Estimated by a model fitted to DFT

* R-3m GeSb2Te4(0001) on R-3m RbLaS2(0001): surrogate r²SCAN+rVV10 separation work 0.3 J m-2
* CoAl (100)/GdInO3 (10-10) junction: surrogate r²SCAN+rVV10 (remark: this method failed a lab check: work of separation) separation work 2.7 J m-2
* Ca (110)/TmNiSb (110) junction: surrogate r²SCAN+rVV10 (remark: this method failed a lab check: work of separation) separation work 1.7 J m-2
* Ag2BaS2 (0001)/B (10-11) junction: surrogate r²SCAN+rVV10 separation work 1.7 J m-2
* Cs2S3 (010)/Si3Ge (110) [diamond structure (100)] junction: surrogate r²SCAN+rVV10 separation work 0.9 J m-2
* NiSb (10-11)/YGa2 (0001) junction: surrogate r²SCAN+rVV10 separation work 3 J m-2
* HfSi (210)/trigonal SiO2 (10-10) junction: surrogate r²SCAN+rVV10 (remark: this method failed a lab check: work of separation) separation work 2.4 J m-2
* Ba (110)/TiO2 (001) (anatase structure) interface: surrogate r²SCAN+rVV10 (remark: this method failed a lab check: a work of adhesion's change between two substrates) ideal work of separation (W_sep) 1.9 J m-2
* CoSn2 (101)/AlN (10-10) junction: surrogate r²SCAN+rVV10 (remark: this method failed a lab check: work of separation) separation work 1.4 J m-2
* K (110)/IrO2 (101) (rutile structure) interface: surrogate r²SCAN+rVV10 (remark: this method has passed no lab check, and failed one on pairs that react) ideal work of separation (W_sep) 1.5 J m-2
* Li (111)/Na2O (111) junction: surrogate r²SCAN+rVV10 (remark: this method failed a lab check: work of separation) separation work 0.7 J m-2
* Fm-3m Co2FeSi(110) on P-4m2 AlInAs2(001) [zincblende (100)]: surrogate r²SCAN+rVV10 (remark: this method failed a lab check: work of separation) separation work 1.7 J m-2
* P21/m Nb2Se3(10-1) on I4/mmm Y2BiO2(103): surrogate r²SCAN+rVV10 separation work 0.8 J m-2
* SrMg (111)/Ca2SnO4 (010) junction: surrogate r²SCAN+rVV10 (remark: this method failed a lab check: work of separation) separation work 2.6 J m-2
* Cu3Al (001)/Au (111) junction: surrogate r²SCAN+rVV10 separation work 2.8 J m-2
* TbHg (100)/VRh3 (100) junction: surrogate r²SCAN+rVV10 separation work 4 J m-2
* Hf(0001) on ZrO2(001) (baddeleyite structure): surrogate r²SCAN+rVV10 (remark: this method failed a lab check: a work of adhesion's change between two substrates) ideal work of separation (W_sep) 2.8 J m-2
* CaCd2As2 (10-11)/Bi2TeO6 (110) junction: surrogate r²SCAN+rVV10 separation work 1.1 J m-2
* MoSi2 (110)/Sb (0001) junction: surrogate r²SCAN+rVV10 separation work 1.7 J m-2
* TiGe2 (001)/Mg2Si (110) junction: surrogate r²SCAN+rVV10 (remark: this method failed a lab check: work of separation) separation work 1.8 J m-2
* TmMg (110)/ZrMo2 (110) junction: surrogate r²SCAN+rVV10 separation work 3.4 J m-2
* Ga (010)/TiSi2 (111) (C54 structure) interface: surrogate r²SCAN+rVV10 (remark: this method has passed no lab check, and failed one on pairs that react) ideal work of separation (W_sep) 1.6 J m-2
* TaO2 (110)/TaTe2 (20-1) junction: surrogate r²SCAN+rVV10 separation work 0.6 J m-2
* Pm-3n Mo3Ga(110) on Fm-3m Cu(110): surrogate r²SCAN+rVV10 separation work 4.1 J m-2
* Pt2Te3 (0001)/NbTe4 (100) junction: surrogate r²SCAN+rVV10 separation work 0.3 J m-2
* TiC (100)/NbAu2 (10-10) junction: surrogate r²SCAN+rVV10 separation work 3.3 J m-2
* Fd-3m HfW2(100) on Pnma Ir3Si4(100): surrogate r²SCAN+rVV10 separation work 4.6 J m-2
* W (110)/Sr-ended SrZrO3 (010) (orthorhombic perovskite structure) interface: surrogate r²SCAN+rVV10 (remark: this method failed a lab check: a work of adhesion's change between two substrates) ideal work of separation (W_sep) 1.2 J m-2
* GeSb2Te4 (0001)/CaI2 (0001) junction: surrogate r²SCAN+rVV10 separation work 0.2 J m-2
* P63/mmc Re(0001) on I4/mmm Y2BiO2(001): surrogate r²SCAN+rVV10 separation work 2.9 J m-2
* Ti (0001)/SrSn (001) junction: surrogate r²SCAN+rVV10 separation work 1.9 J m-2
* VB2 (10-12)/MgB2 (10-11) junction: surrogate r²SCAN+rVV10 separation work 3.3 J m-2